ML-r2SCAN+rVV10 gives the TaSi2(0001)–Co(0001) interface (remark: this method failed a lab check) an interfacial work of separation of 4.69 J/m2.
ML-r2SCAN+rVV10 predicts that Ni(111) on Mo2C(110) (ζ-Fe2N structure) (remark: this method failed a lab check) has an interfacial work of separation of 4.20 J/m2.
ML-r2SCAN+rVV10 predicts that the Ti-terminated Ti5Si3(10−11)–CoAl(110) interface (remark: this method failed a lab check) has an interfacial work of separation of 3.53 J/m2.
ML-r2SCAN+rVV10 gives the TeO2(100)–Co(0001) interface (remark: this method failed a lab check) an interfacial work of separation of 1.10 J/m2.